Estimates for ideal, clean interfaces

## Zr2InN(0001) (P63/mmc) covered by Ag(100) (Fm-3m)
ML-r2SCAN+rVV10 results
separation work: 3.16 J m⁻²

## CaIn2P2(10-10) (P63/mmc) covered by Dy2O2Te(103) (I4/mmm)
ML-r2SCAN+rVV10 results
separation work: 0.68 J m⁻²

## AgScO2(01-12) (R-3m) covered by HgCdTe2(100) (P-4m2) [zincblende (110)]
ML-r2SCAN+rVV10 results
separation work: 0.64 J m⁻²

## BaSe3(001) (P-421m) covered by Pb(111) (Fm-3m)
ML-r2SCAN+rVV10 results
remark: this method failed a lab check: work of separation
separation work: 0.53 J m⁻²

## InGaO3(0001) (P63/mmc) covered by BaCu2O2(100) (I41/amd)
ML-r2SCAN+rVV10 results
separation work: 1.12 J m⁻²

## PbTe(110) (Fm-3m) covered by ZnSe(110) (F-43m)
ML-r2SCAN+rVV10 results
separation work: 0.36 J m⁻²

## R-3m BaTiF6(10-10) on Pnma Sr3SiO(010)
ML-r2SCAN+rVV10 results
separation work: 1.42 J m⁻²

## Sm(0001) (P63/mmc) covered by Th(100) (Fm-3m)
ML-r2SCAN+rVV10 results
separation work: 2.11 J m⁻²

## BN(100) (F-43m) covered by NdTe(100) (Fm-3m)
ML-r2SCAN+rVV10 results
remark: this method failed a lab check: work of separation
separation work: 1.98 J m⁻²

## Fm-3m Ir(111) on I4/mmm La2BiO2(103)
ML-r2SCAN+rVV10 results
separation work: 2.24 J m⁻²

## W2B(001) (I4/mcm) covered by Ho(10-10) (P63/mmc)
ML-r2SCAN+rVV10 results
separation work: 4.07 J m⁻²

## SnSe2(0001) (P-3m1) covered by HfH2(101) (I4/mmm)
ML-r2SCAN+rVV10 results
remark: this method failed a lab check: work of separation
separation work: 1.88 J m⁻²